Estimates for ideal, clean interfaces

* tetragonal Ta$_{2}$Se (001) grown on monoclinic HgCdO$_{2}$ (100): ML-estimated r2SCAN+rVV10 (remark: this method failed a lab check: work of separation) interfacial work of separation 0.62 J m⁻²
* Pm-3m LuMg(111) on Fm-3m PaN(111): ML-estimated r2SCAN+rVV10 interfacial work of separation 2.4 J m⁻²
* Fm-3m LaH2(110) on I-42d ZnSiAs2(101): ML-estimated r2SCAN+rVV10 (remark: this method failed a lab check: work of separation) interfacial work of separation 1.54 J m⁻²
* Pm-3m YbIn(110) on P6/mmm YB2(10-11): ML-estimated r2SCAN+rVV10 interfacial work of separation 2.2 J m⁻²
* hexagonal YCu$_{5}$ (10$\bar{1}$0) grown on tetragonal AgTcO$_{4}$ (001): ML-estimated r2SCAN+rVV10 (remark: this method failed a lab check: work of separation) interfacial work of separation 3.25 J m⁻²
* cubic Laves phase YRh$_{2}$ (111) grown on tetragonal FePd (001): ML-estimated r2SCAN+rVV10 interfacial work of separation 3.83 J m⁻²
* AlB2-type YbSi$_{2}$ (11$\bar{2}$1) grown on orthorhombic InI (001): ML-estimated r2SCAN+rVV10 (remark: this method failed a lab check: work of separation) interfacial work of separation 0.82 J m⁻²
* hexagonal ZrNi$_{3}$ (10$\bar{1}$1) grown on hexagonal Ru (0001): ML-estimated r2SCAN+rVV10 interfacial work of separation 4.31 J m⁻²
* hexagonal TiB$_{2}$ (10$\bar{1}$2) grown on tetragonal Ba$_{2}$HfS$_{4}$ (001): ML-estimated r2SCAN+rVV10 (remark: this method failed a lab check: work of separation) interfacial work of separation 1.42 J m⁻²
* C2/c Cu6Sn5(001) on Pm-3m HoHg(100): ML-estimated r2SCAN+rVV10 interfacial work of separation 2.76 J m⁻²
* trigonal MgAl$_{2}$C$_{2}$ (0001) grown on rhombohedral CaPtF$_{6}$ (01$\bar{1}$2): ML-estimated r2SCAN+rVV10 interfacial work of separation 2.01 J m⁻²
* trigonal SiO$_{2}$ (10$\bar{1}$0) grown on orthorhombic BiTaO$_{4}$ (010): ML-estimated r2SCAN+rVV10 interfacial work of separation 1.93 J m⁻²